Estimates for ideal, clean interfaces

formula & theory & remark & ideal work of separation [J m⁻²] \\
\hline
VTc(111) [Pm$\bar{3}$m]/CrO$_2$(100) [P4$_2$/mnm] & ML-estimated r²SCAN+rVV10 & - & 2.98 \\
Mg(0001) [P6$_3$/mmc]/NbAu$_2$(10$\bar{1}$0) [P6/mmm] & ML-estimated r²SCAN+rVV10 & - & 2.73 \\
MnAs(10$\bar{1}$0) [P6$_3$/mmc]/BAs(110) [F$\bar{4}$3m] & ML-estimated r²SCAN+rVV10 & this method failed a lab check: work of separation & 1.21 \\
CoSi$_2$(110) [Fm$\bar{3}$m]/Zr$_2$Se(100) [Pnnm] & ML-estimated r²SCAN+rVV10 & - & 2.14 \\
Fm-3m Au(111) on I4/mmm Bi2O2Se(112) & ML-estimated r²SCAN+rVV10 & this method failed a lab check: work of separation & 0.92 \\
Co$_2$MnSi(111) [Fm$\bar{3}$m]/Zn(0001) [P6$_3$/mmc] & ML-estimated r²SCAN+rVV10 & - & 3.18 \\
TiAl$_3$(001) [I4/mmm]/CoS$_2$(100) [Pa$\bar{3}$] & ML-estimated r²SCAN+rVV10 & - & 3.21 \\
Fm-3m LiI(100) on Pm-3m CsBr(110) & ML-estimated r²SCAN+rVV10 & - & 0.3 \\